hexagonal C6FSr in P-6m2 by ML-HSE06 -> estimated band gap Eg 0.00 eV
tetragonal N3SrW in P-421m by ML-DD-r2SCANH with spin-orbit coupling -> estimated band gap Eg 2.09 eV
monoclinic P4H5C2N5 in Cc by ML-HSE06 -> estimated band gap Eg 4.91 eV
CsIn2F7 in C2/m by ML-DD-RSH-CAM with spin-orbit coupling -> estimated band gap Eg 9.87 eV
Ba2WO5 in Pnma by ML-HSE06 -> estimated band gap Eg 4.33 eV
LaAuTe2 in Pm by ML-GW (G0W0 from r2SCAN) -> estimated band gap Eg 0.84 eV
orthorhombic BaCdS4Si in Ama2 by ML-GW (G0W0 from r2SCAN) -> estimated band gap Eg 4.58 eV
Ti3Zn3Sn2PtO13 in P1 by ML-HSE06 -> estimated band gap Eg 2.56 eV
tetragonal C4La8O28SiTi3 in P-42m by ML-HSE06 -> estimated band gap Eg 4.66 eV
monoclinic H3InK in P21/c by ML-HSE06 -> estimated band gap Eg 3.44 eV
monoclinic AsCo2Cs2Na2NbP2 in C2/c by ML-HSE06 -> estimated band gap Eg 0.71 eV
V8Zn3CuO20 in P21 by ML-HSE06 -> estimated band gap Eg 2.16 eV